Neural-network predictions for real and hypothetical materials (not calculations):

ML-r2SCAN gives HfSn on AlP(001) an interfacial energy of 0.54 J/m^2.

ML-r2SCAN gives Zr6ON5 [Cmc21] a predicted energy gap of 0.00 eV.

ML-r²SCAN+rVV10 gives a TaRu(101)/Bi2Te3(0001) stack (remark: this method failed a lab check) an ideal work of separation of 1.75 J/m^2.

ML-r²SCAN+rVV10 predicts that amorphous Ga45Sb34Zn21 oxide (remark: a learned potential made the glass) has a Young's modulus of elasticity of 104 GPa.

ML-r²SCAN+rVV10 predicts that 1L-HfS2 supported on Ni(111) has an ideal work of separation (unrelaxed) of 1.34 J/m^2.

ML-r²SCAN+rVV10 with HSE06 band edges gives F on the S site in tetragonal Ga2TeS4 [#87] (at the allowed chemical potentials that minimize its formation energy) (remark: further charges may be stable) a ΔHf (EF = E_VBM + Eg/2) of 1.52 eV.

ML-r2SCAN predicts that NpNb3Te2As4 [Fmm2] has a rigidity modulus of 63 GPa.

ML-r²SCAN with HSE06 band edges predicts that Sb on the Ge site in tetragonal GeO2 [#136] (remark: further charges may be stable) has an acceptor level (0/-1) above Ev of 3.79 eV.

an ML model of a learned potential predicts that amorphous silicon tantalum lanthanum oxide (Ta/(Si+Ta+La) = 0.22, La/(Si+Ta+La) = 0.11) has a mass per unit volume of 3.75 g cm⁻³.

ML-HSE06 predicts that tetragonal Hg4K6I7Cl7 [#139] has a predicted energy gap of 2.05 eV.

ML-r²SCAN+rVV10 gives Hf2ZrN4 [Pnma] a rigidity modulus of 125 GPa.

ML-r²SCAN+U gives monoclinic MnSrAg2O4 [#10] (300 K) an isotopically pure κph of 8.1 W/m-K.

ML-r²SCAN+rVV10 gives monolayer PbI2 on In(001) an ideal work of separation (unrelaxed) of 0.24 J/m^2.

ML-r²SCAN+rVV10 gives the interface between NiAl(110) and TiSi(210) (remark: this method failed a lab check) an ideal work of separation of 2.80 J/m^2.

ML-r2SCAN predicts that Ca-Hf-Cu metallic glass (21 at.% Hf and 21 at.% Cu, balance Ca) (remark: a learned potential made the glass; the modulus is about 15% above a fully relaxed glass's) has a Young's modulus of elasticity of 25.1 GPa.

ML-r²SCAN+rVV10 predicts that Ag2AuGeTe4 [I-42m] has a K0 of 53 GPa.

ML-r²SCAN+rVV10 gives a SrMg2Sb2(10-11)/SrMg2N2(0001) stack, lattice match 2 (remark: this method failed a lab check) an ideal work of separation of 0.88 J/m^2.

ML-r2SCAN predicts that hexagonal PtPd2Sn6In2Sr2 [#189] has a predicted energy gap of 0.00 eV.

ML-r2SCAN gives the monoclinic CTa6 (44-1) surface [#15] a work function of 4.47 eV.

ML-r²SCAN+rVV10 predicts that R-3m Sb2Te2Se(0001) on Fm-3m Ta(111) (remark: this method failed a lab check) has an ideal work of separation of 2.72 J/m^2.

ML-r2SCAN predicts that orthorhombic RhNiW [#44] has a rigidity modulus of 119 GPa.

ML-r²SCAN+rVV10 gives hexagonal PaK2Cl6 [#186] an effective mass of electrons of 19.9 m_0.

ML-r2SCAN gives monoclinic TaNa3O4 [#15] (300 K) an isotopically pure κph of 2.83 W/m-K.

ML-r2SCAN predicts that orthorhombic EuTeO3F [#62] has a hole mass of 5.8 m_0.

ML-r2SCAN predicts that Sc3RuC4 on Si(001), with Sb segregation has an interfacial energy of 0.37 J/m^2.

ML-HSE06 gives monoclinic InCr3Sc3MgS10 [#4] a predicted energy gap of 1.28 eV.

ML-r2SCAN gives orthorhombic Mg8AgLu2KS12 [#22] (temperature: 300) a lattice contribution to the thermal conductivity at room temperature (directional average, single isotope per element, r2SCAN + BTE) of 1.51 W/m-K.

ML-r²SCAN+rVV10 gives orthorhombic Sr2SiO4 [#74] a formation energy per atom of -3.25 eV/atom.

ML-r2SCAN gives the tetragonal AlIn2TaTi4 (201) surface [#123] a work function of 4.17 eV.

ML-r²SCAN+rVV10 predicts that a BaSe(100)/La10Si8O3(10-10) stack (remark: this method failed a lab check) has an ideal work of separation of 0.82 J/m^2.

ML-r2SCAN predicts that monoclinic Zr6Fe7NiAs16Pd2 [#10] has a plasma frequency ωp of 2.15 eV.

ML-r²SCAN+U on a learned potential's paths gives vacancy-mediated Ni self-diffusion in monoclinic NiSO4 [#13] (ion charge: 2, path: the easiest) a diffusion barrier of 1.80 eV.